Machine-learning estimates, not calculations

| Compound | Functional | Remark | Result |
|---|---|---|---|
| P63/mcm Zr5Al3C(10-10) on Pm-3m ScPt3(100) | ML-r²SCAN+rVV10 | - | work of separation per unit area 5.11 J/m^2 |
| film of YOF(0001) (R-3m) on Cu<sub>2</sub>MgSiSe<sub>4</sub>(010) (Pmn2<sub>1</sub>) | ML-r²SCAN+rVV10 | - | work of separation per unit area 0.36 J/m^2 |
| interface between In(101) and MgAl<sub>2</sub>O<sub>4</sub>(001) | ML-r²SCAN+rVV10 | this method failed a lab check: a work of adhesion's change between two substrates | interface separation energy 0.43 J/m^2 |
| film of TaAs(103) (I4<sub>1</sub>md) on CuGaSe<sub>2</sub>(110) (I-42d) | ML-r²SCAN+rVV10 | this method failed a lab check: work of separation | work of separation per unit area 0.6 J/m^2 |
| interface between Cu(111) and MgCO<sub>3</sub>(10−14) | ML-r²SCAN+rVV10 | this method failed a lab check: a work of adhesion's change between two substrates | interface separation energy 0.53 J/m^2 |
| film of Mg<sub>2</sub>Si(111) (Fm-3m) on Cu<sub>2</sub>MgSiSe<sub>4</sub>(010) (Pmn2<sub>1</sub>) | ML-r²SCAN+rVV10 | - | work of separation per unit area 0.63 J/m^2 |
| P-3m1 TiSe2(0001) on P41212 SiO2(001) | ML-r²SCAN+rVV10 | this method failed a lab check: work of separation | work of separation per unit area 0.28 J/m^2 |
| P63/mmc Ti(0001) on Pm-3m ErMg(100) | ML-r²SCAN+rVV10 | - | work of separation per unit area 2.86 J/m^2 |
| interface between Pt(001) and Ga-terminated Ti<sub>2</sub>GaC(0001) | ML-r²SCAN+rVV10 | this method has passed no lab check, and failed one on pairs that react | interface separation energy 4.88 J/m^2 |
| Na(110) on SiO2(0001) (quartz structure) | ML-r²SCAN+rVV10 | this method failed a lab check: a work of adhesion's change between two substrates | interface separation energy 0.36 J/m^2 |
| R-3m Bi(01-12) on R-3m MgCN2(01-12) | ML-r²SCAN+rVV10 | this method failed a lab check: work of separation | work of separation per unit area 0.26 J/m^2 |
| film of DyCl<sub>3</sub>(001) (Cmcm) on NaInSe<sub>2</sub>(10-14) (R-3m) | ML-r²SCAN+rVV10 | - | work of separation per unit area 0.26 J/m^2 |